## Cs3AsS3 (P213, no. 198)
ML-r2SCAN+rVV10 shifted to the HSE06 gap results
direct-transition absorption onset at α = 10 × 10⁴ cm⁻¹: 3.81 eV

## NpSrNa2Se4 (C2/c, no. 15)
ML-r2SCAN+rVV10 shifted to the HSE06 gap results
direct-transition absorption onset at α = 10 × 10⁴ cm⁻¹: 2.69 eV

## Nb5FeO14 (P-1, no. 2)
ML-r2SCAN shifted to the HSE06 gap results
direct-transition absorption onset at α = 10 × 10⁴ cm⁻¹: 4.24 eV

## Ba3SrIr4F24 (I4/mmm)
ML-r2SCAN shifted to the HSE06 gap results
direct-transition absorption onset at α = 10 × 10⁴ cm⁻¹: 3.26 eV

## Ni2SnO4 (Fd-3m)
ML-r2SCAN+U shifted to the HSE06 gap results
direct-transition absorption onset at α = 10 × 10⁴ cm⁻¹: 4.04 eV

## KTlGeCl6 (P312, no. 149)
ML-r2SCAN+rVV10 shifted to the HSE06 gap results
direct-transition absorption onset at α = 10 × 10⁴ cm⁻¹: 4.34 eV

## Ca3(BO3)As (P63/mmc)
ML-r2SCAN shifted to the HSE06 gap results
direct-transition absorption onset at α = 10 × 10⁴ cm⁻¹: 3.54 eV

## Cs5CuO2Te (P4/mmm)
ML-r2SCAN+rVV10 shifted to the HSE06 gap results
direct-transition absorption onset at α = 10 × 10⁴ cm⁻¹: 3.67 eV

## ZnRb6Si2 (C2/m, no. 12)
ML-r2SCAN shifted to the HSE06 gap results
direct-transition absorption onset at α = 10 × 10⁴ cm⁻¹: 1.46 eV

## ZnV2LiCsSiO9 (Pmc21, no. 26)
ML-r2SCAN shifted to the HSE06 gap results
direct-transition absorption onset at α = 10 × 10⁴ cm⁻¹: 5.23 eV

## C12H36AgBiCl12As4 (P-1)
ML-r2SCAN shifted to the HSE06 gap + spin-orbit coupling results
direct-transition absorption onset at α = 10 × 10⁴ cm⁻¹: 3.84 eV

## C10H10N4PtO4 (Pnma, no. 62)
ML-r2SCAN+rVV10 shifted to the HSE06 gap results
direct-transition absorption onset at α = 10 × 10⁴ cm⁻¹: 3.45 eV